Estimates, from a fitted model

# ML-estimated Debye temperature [kelvin]; ML-estimated formation enthalpy [eV atom⁻¹]; ML-estimated bulk modulus B [GPa]; ML-estimated linear thermal expansion coefficient [10⁻⁶/K]
SnTePbS: 170 -0.41 37.9 18.0
YTlSiSe₄: 180 -1.13 30.2 14.1
Dy₄TaCa: 168 0.04 40.2 11.4
Cs0.08K0.92Ni2Se2: 199 -0.63 37.6 29.0
Cu₀.₀₃Nb₀.₉₅Ta₀.₀₅S₂: 297 -1.19 58 10.7
LiCdAl: 330 -0.13 49.3 24.1
Co₀.₁Ni₀.₉B₃: 819 -0.16 230 8.3
GaGePd₂: 245 -0.55 138 15.6
SrAs₀.₀₂V₀.₉₈O₂.₉₃: 577 -2.96 181 10.9
CeB₂Pt₂N: 333 -0.90 200 8.9
NaLaP₂Se₆: 191 -0.95 32.9 17.7
Co₂.₃₃MnGa₀.₆₇: 390 -0.21 155 11.7
Ru₃LaP (space group P4/nmm): 285 -0.60 162 8.9
Sr3Sb4Se9: 196 -0.99 34.3 16.9
Zr5.95Cr0.85Se0.022Te2.178: 288 -0.63 112 10.1
W₄LaLi₅O₁₆: 369 -2.51 79 13.7
NiZr₃MgLi₁₂Ge₇: 396 -0.52 60 18.4
Al₀.₉Ge₀.₁Fe: 549 -0.30 165 13.7
TeFe₂Sb₂: 281 -0.13 72 15.2
Pd₈Sn₁₀Ag₅Zn: 212 -0.39 101 16.8
SrRu2Ta10: 258 -0.09 178 6.8
Rh₁₃Ir₆Cs₄: 233 0.03 116 11.5
Ba₀.₈₉Ir₄P₁₁.₂₅As₀.₇₅ (space group Im3̄): 401 -0.74 165 7.0
Co₁.₁Pt₀.₉: 332 -0.11 230 13.2
EuNi₁.₅Pd₀.₅P₄: 341 -0.75 107 11.6
Ir₃Pb₂Nd: 226 -0.31 144 9.5
HfAsS: 344 -1.31 122 9.8
Ni₀.₆₄₈Co₀.₄₃₂Ge: 385 -0.28 154 13.1
SnMgAs₂: 265 -0.37 54 4.8
K4Ge0.54Sn8.46: 172 -0.26 21.9 27.2
PtBiAgS₄: 194 -0.32 58 11.4
Ti₅SiB₂: 653 -0.72 159 9.0